Learned estimates of DFT results for possibly hypothetical materials (not calculations).

1. ordered InSb₀.₁₂₅P₀.₈₇₅ (F-43m, no. 216): ML-r²SCAN+rVV10 gravimetric heat capacity at constant volume (298 K) 0.29 J/(g K)
2. Ag₄AuF (P4/mmm, no. 123): ML-r2SCAN meta-GGA gravimetric heat capacity at constant volume (298 K) 0.23 J/(g K)
3. Ir₂TaSc (I-4m2, no. 119): ML-r2SCAN meta-GGA gravimetric heat capacity at constant volume (298 K) 0.16 J/(g K)
4. Sr2CuCdO2Te2 (P3m1): ML-r2SCAN meta-GGA gravimetric heat capacity at constant volume (298 K) 0.29 J/(g K)